According to ML-r2SCAN meta-GGA, a dilute Te solute in Nb (space group Im-3m) has a ΔH_sol (elemental solute reference) of -0.65 eV.
At the ML model of a dielectric-dependent hybrid + spin-orbit coupling level, the Ca0.5Pb0.5SnO3/Sr0.5Pb0.5TiO3 interface, (001) orientation, at the in-plane lattice constant of SrTiO3 (remark: this method failed a lab check) shows a CBM of the second layer relative to the first layer of -0.72 eV.